Estimates, from a fitted model

ML-estimated hardness [GPa]
MnSiCu₂, 4.29
barium lutetium tantalate, 9.1
CrMnFeCo₀.₅Al₀.₅Ni, 3.27
PrSiIr, 5.3
Cd₃As₀.₅₁Sb₁.₄₉ (#137), 1.28
Ti-Ga compound TiGa₂, 3.97
Ta-Mn compound Ta₁.₂₄Mn₁.₇₆, 10.0
praseodymium iron boride PrFe₃B₂, 12.1
aluminum iron silicide Al₆FeSi₅, 6.9
yttrium niobium bismuth sulfide YNbBi₂S₂, 2.40
rubidium cobalt boride RbCo₄B₄, 14.0
K2GeO3, 2.58
barium cadmium silicide BaCdSi, 2.61
ZrGeIrRh, 7.4
Eu1.5Nd0.5Sn2O7, 13.2
Ni-Cu-Fe-Cr compound Ni₀.₂Cu₀.₂Fe₀.₄Cr₀.₂, 2.11